According to ML-r²SCAN+rVV10, averaged at 300 K, In₂SnSe (I4̄2d) has a mean hole mass of 0.59 mₑ. According to ML-r²SCAN+U+rVV10, HfV₂PdBr₆Cl₆ (P1) has a hole mass of 6.7 m_e.